Estimates, from a fitted model

Columns: ML-estimated band gap [eV]; ML-estimated energy of formation [eV/atom]; ML-estimated nanoindentation hardness [GPa]
Ag5AlS4: 1.80, -0.42, 1.05
KNb3(WO6)2: 1.95, -2.6, 9.1
K11ErNaMn6Cl27: 4.77, -2.0, 0.58
Ca2NCl: 3.05, -1.8, 4.15
K4Hf3S14: 2.61, -1.3, 1.87
AlSb0.05As0.95: 2.03, -0.57, 5.7
Sn0.18Pb0.82S: 0.79, -0.49, 0.73
Na3SbS3.6Se0.4: 2.53, -0.9, 1.00
K4MgSe3: 2.79, -1.4, 0.67
In0.3Sn0.7Te: 0.23, -0.33, 0.70
Ba2Zn2TeSe2O4: 2.50, -1.8, 3.65
Ca2TaAs3 [Cmc2_1]: 0.98, -1.0, 4.41
BePSe3 [R-3]: 2.68, -0.50, 2.83
AgYSe2 [P2_1/c]: 1.80, -1.4, 1.50
P0.94Bi0.06: 0.52, -0.03, 3.90
Li6Cd3Si4S14: 3.69, -1.1, 2.51
Cu3SeCl0.63I0.37: 1.65, -0.33, 1.23
Cu4GeN4: 1.37, 0.29, 5.4
S0.2Se0.8 [P3121]: 1.94, 0.00, 0.72
Y2SO6: 6.92, -3.1, 4.58
In0.94Ga0.06As: 0.46, -0.29, 3.88
Cs2Hg0.3Cd0.7Cl4: 4.23, -1.9, 0.64
Ca2Mg4Zn3N6: 2.40, -0.71, 7.6
Al2Cr3NiSe8: 0.82, -0.8, 3.95